Crystal	Symmetry	System	Functional	Remark	Result
Ru2YbGe	I4/mmm	(102) surface	ML-r²SCAN	-	workfunction 3.62 eV
a-AlLaON (37.5 at.% Al, 4.2 at.% La, 50.2 at.% O and 8.2 at.% N)	-	-	ML-r2SCAN with HSE06's shift	a learned potential made the glass; this method failed a lab check	estimated Eg (Tauc) 5.37 eV
tetragonal Al2InV	I4/mmm, no. 139	(112) surface	an ML model of the study of adsorption in HSE06 (starting from r2SCAN+rVV10's structures)	-	adsorption energy E_ads of H at the HSE06 level -0.50 eV
monolayer GeSe/As(0001)	-	-	ML-r2SCAN+rVV10 with HSE06 band edges	this method failed a lab check	n-SBH 1.16 eV
LaAsTe(001) deposited on Rb2Te(111)	-	-	ML-r2SCAN+rVV10 with HSE06 band edges	-	valence-band edge of LaAsTe above that of Rb2Te 1.14 eV
ZnGeSb2	P42/m	-	ML-DD-r2SCANH	-	estimated energy band gap 0.64 eV
Fm-3m LuS(100) on C2/m Al2O3(100)	-	-	ML-r2SCAN+rVV10 with HSE06 band edges	this method failed a lab check	n-SBH 0.91 eV
triclinic H22C14SN4O8	P-1, no. 2	(1-12) surface, from the bulk band edges	ML-HSE	-	ionization potential (IP) 6.43 eV
triclinic MoLi4O5	P-1, no. 2	neutral vacancy on the oxygen sublattice (VO), O-rich	ML-r2SCAN+U	-	ΔEf 4.43 eV
BiGaO3(001) covered by MoB(001)	-	-	ML-r2SCAN+rVV10	this method failed a lab check	interfacial work of separation 1.34 J/m^2
Nb3Pt/AlN(10-10)	-	-	ML-r²SCAN	-	energy per unit interface area 2.26 J/m^2
trigonal La6Mn2Te3Ru2Pt	P3m1, no. 156	-	ML-r²SCAN	-	Drude plasma energy ħΩ_p 1.52 eV
PbClF(001) deposited on cubic C(111)	-	-	ML-r2SCAN+rVV10 with HSE06 band edges	-	valence-band edge of PbClF above that of C -0.74 eV
HfTiSe6	Pm	-	ML-r2SCAN and r2SCAN+rVV10	-	optical dielectric constant 11.2
MgZn3S4	P-43m	Zr on Zn's site	ML-r2SCAN with HSE06 band edges	further charges may be stable	acceptor level (1-/0) above Ev 3.58 eV
BaSn3S4	Pm	S migration by the interstitial mechanism, path: the easiest	ML-r2SCAN+rVV10 on a learned potential's paths	-	E_mig 0.55 eV
Rb3VSe4	I-43m	-	ML-r2SCAN+rVV10	-	isotropic average of the lattice thermal conductivity tensor at 300 K without isotopic disorder (phonon Boltzmann equation, r2SCAN meta-GGA) 0.39 W/(m K)
rhombohedral As2Te2Se	R-3m, no. 166	substitutional carbon on the arsenic site (CAs), in the growth that favours it most	ML-r2SCAN+rVV10 with HSE06 band edges	further charges may be stable	defect formation energy at mid-gap 2.75 eV
triclinic C11H4F3NS	P-1, no. 2	-	ML-r2SCAN+rVV10	without LO-TO splitting	maximum zone-center phonon frequency (no LO-TO splitting) 2905 cm^-1
tetragonal Zr2CuO5	I4/m, no. 87	-	ML-r²SCAN	without LO-TO splitting	maximum zone-center phonon frequency (no LO-TO splitting) 721 cm^-1
hexagonal SnAuHf4N2	P-6m2, no. 187	-	ML-r²SCAN	-	intrinsic resistivity at 300 K 30.1 uOhm cm
MgBiInO4	Cm	-	ML-r2SCAN+U	-	bulk modulus 93 GPa
rhombohedral potassium hexafluoroarsenate (KAsF6)	R-3, no. 148	(10-11) surface, from the bulk band edges	ML-HSE	-	ionization potential (IP) 10.76 eV
cubic W3Mo5Na8O24	Fm-3m, no. 225	-	ML-r2SCAN+U	-	G-modulus 111 GPa
a-As–Sb–Se–S (40 at.% As, 6 at.% Sb, 43 at.% Se and 11 at.% S)	-	-	ML-r2SCAN+D3	a learned potential made the glass	formation energy -0.04 eV atom⁻¹
HfMo2(110)/Cu2CdGeSe4(001) stack	-	-	ML-r2SCAN+rVV10 with HSE06 band edges	this method failed a lab check	n-SBH 0.41 eV
SrPtSn2O5	Pmmn	-	ML-r²SCAN	-	estimated energy band gap 0.43 eV
orthorhombic BeHgS2	Pmn21, no. 31	-	ML-r²SCAN	-	formation enthalpy -0.65 eV atom⁻¹
orthorhombic Sn3K2O7	Pnma, no. 62	-	ML-r²SCAN	-	optical dielectric constant 3.43
amorphous SiO2–HfO2 dielectric stack incorporating a layer of Ba–Ca–O with cation fractions of 50% Ba and 50% Ca	-	-	ML-r²SCAN	a learned potential made the glass; this method failed a lab check; the HfO2 is largely crystalline	ΔVt -1.181 V
YF3(010) deposited on CaCl2(010)	-	-	ML-r2SCAN+rVV10 with HSE06 band edges	-	valence-band edge of YF3 above that of CaCl2 -2.88 eV
PtAl2 on Si(001)	-	-	ML-r²SCAN	-	energy per unit interface area 1.03 J/m^2